Rough figures, taken from calculations and perturbed at random.

With exchange and correlation described by approximate HSE06, the binding energy of the complex (neutral pair from neutral constituents, > 0 is attractive) for the (Te_As–Be_Al) defect complex in zincblende AlAs (F4̄3m) is about 2.56 eV.
Here the binding energy of the complex (neutral pair from neutral constituents, > 0 is attractive) for Ti on Ga's site next to Zr on Ga's site in β-Ga2O3 (C2/m) is given by approximate HSE06 as 0.10 eV.
The table lists the approximate HSE06 binding energy of the complex (neutral pair from neutral constituents, > 0 is attractive) for the (Fᵢ–P_Ge) defect complex in zincblende Si₀.₅Ge₀.₅ (ordered mixed crystal) (remark: F_i can rearrange into a lower defect) as about 2.13 eV.
Entry for the (Hf_In–Ge_In) defect complex in bixbyite In₂O₃: approximate HSE06 binding energy of the complex (neutral pair from neutral constituents, > 0 is attractive) = about -0.1 eV.
The table lists the approximate HSE06 binding energy of the complex (neutral pair from neutral constituents, > 0 is attractive) for the (S_N–Ge_Al) defect complex in w-AlN as 2.18 eV.
Result for Ca on Al's site next to Zr on Al's site in wurtzite AlN (P63mc), approximate HSE06 level, binding energy of the complex (neutral pair from neutral constituents, > 0 is attractive): about 4.05 eV.
With approximate HSE06, the binding energy of the complex (neutral pair from neutral constituents, > 0 is attractive) for Zr on Al's site next to interstitial H in α-Al2O3 (R-3c) is 3.18 eV.
